Formula, Symmetry, Case, Functional, Remark, Result
"interface of In0.625Al0.25Ga0.125P with AlGaAs (Al content 25%), pseudomorphic on Si(001)", -, -, ML-HSE06 + SOC, this method failed a lab check, hole barrier from the first layer into the second -0.4 eV
"interface of SiGe (Ge content 65.625%) with SiGe (Ge content 25%), pseudomorphic on Si0.21875Ge0.78125(110)", -, -, ML-HSE06 + SOC, this method failed a lab check, electron barrier from the first layer into the second -0.3 eV
Ta4AlC3, P63/mmc, (10-10) surface, ML-r2SCAN meta-GGA, -, adsorption energy of H by r2SCAN -0.5 eV
Ru(In) alloy at 600 K, -, -, ML-r2SCAN meta-GGA, -, free energy of segregation to grain boundaries -0.7 eV
"melt-quenched amorphous S-Ge-Si (34 at.% Ge and 28 at.% Si, balance S)", -, -, ML-r²SCAN+rVV10, a learned potential made the glass, Young's modulus 48 GPa
Sr6AgSb2, P-62m, "Sr vacancy hopping, path: the easiest", ML-r²SCAN+rVV10 on a learned potential's paths, -, migration barrier 0.5 eV
PdSc6S4, Cmcm, -, ML-HSE06 hybrid DFT, -, estimated band gap 0.0 eV
melt-quenched amorphous Ti9H (density 2.192 g/cm³), -, -, ML-r²SCAN+rVV10, a learned potential made the glass, Young's modulus 96 GPa
Mg2TeF2, I4/mmm, (101) surface, ML-r2SCAN meta-GGA, -, surface energy 0.5 J/m2
ErAl3, P63/mmc, -, ML-r2SCAN meta-GGA, -, phonon-limited resistivity at 300 K 14 μΩ cm
NiPtCl6, P-31c, -, ML-HSE06 hybrid DFT, -, estimated band gap 3.2 eV
LiTaTeO6, P-31c, (10-12) surface, ML-r2SCAN meta-GGA, -, surface energy 0.8 J/m2
Hf4InAsN2, P-6m2, -, ML-r2SCAN meta-GGA, -, formation energy -1.3 eV/atom
BaAgYSe3, P21/m, "vacant Ag site (VAg), at the defect's most favorable μ limit", ML-r²SCAN+rVV10 with HSE06 band edges, further charges may be stable, formation energy with Fermi level in mid gap 0.2 eV
ZrRu on CdS(0001), -, -, ML-r2SCAN meta-GGA, -, interface energy -0.1 J/m²
Ti11V2As3C6, P4mm, -, ML-r2SCAN meta-GGA, -, shear modulus 119 GPa